# Machine-learning estimates for materials that may not exist

According to ML-HSE06 on a learned potential's paths, O migration by the vacancy mechanism in TiGeO4 (space group P-1) (charge: -2, path: the easiest) has a migration barrier of 0.95 eV.

At the ML-HSE06 on a learned potential's paths level, F vacancy diffusion in Ra5Sb3F (space group I4/mcm) (ion charge: -1, path: the easiest) shows a migration barrier of 2.02 eV.

According to ML-r2SCAN on a learned potential's paths, Rh vacancy diffusion in PmRh7 (space group Fm-3m) (path: the easiest) has a migration barrier of 1.54 eV.

According to ML-HSE06 on a learned potential's paths, interstitial S diffusion in La2S3 (space group R-3c) (path: the easiest) has a migration barrier of 0.83 eV.

At the ML-r2SCAN on a learned potential's paths level, interstitial O diffusion in Ni4O3 (space group P2/m) (path: the easiest) shows a migration barrier of 1.19 eV.

According to ML-HSE06 on a learned potential's paths, Sr migration by the interstitial mechanism in SrBi2O6 (space group P-31m) (charge: 2, path: the easiest) has a migration barrier of 1.06 eV.

According to ML-r2SCAN on a learned potential's paths, Ca vacancy diffusion in CaSb2O6 (space group C2/m) (ion charge: 2, path: the easiest) has a migration barrier of 2.16 eV.

According to ML-HSE06 on a learned potential's paths, Ni vacancy diffusion in Bi2NiO4 (space group P21/c) (ion charge: 3, path: the easiest) has a migration barrier of 1.71 eV.

According to ML-r2SCAN on a learned potential's paths, Cu vacancy diffusion in Ca2CuZnO2Te2 (space group P3m1) (path: the easiest) has a migration barrier of 0.62 eV.

According to ML-HSE06 on a learned potential's paths, O migration by the interstitial mechanism in Ba2AlSbO6 (space group C2) (charge: -2, path: the easiest) has a migration barrier of 0.75 eV.

According to ML-r2SCAN on a learned potential's paths, interstitial Ti diffusion in ordered Ti0.5Hf0.5O2 (space group I-4m2) (ion charge: 4, path: the easiest) has a migration barrier of 1.64 eV.

According to ML-r2SCAN on a learned potential's paths, Y vacancy diffusion in Ca2LaYGa2O8 (space group P21/m) (ion charge: 1, path: the easiest) has a migration barrier of 2.58 eV.